Machine-learning estimates, not calculations

* cubic Y2O3 (space group No. 206), Be-for-Y substitution paired with vanadium in an interstitial position: estimated DFT-HSE06 Eb (Be_Y^{×} + vanadium_i^{•••} ⇌ (Be_Y–vanadium_i)^{•••}, isolated defects minus complex) 1.52 eV
* CdTe, migration of the Ti_Cd–V_Cd pair, neutral: ML-predicted DFT-r2SCAN migration barrier 1.36 eV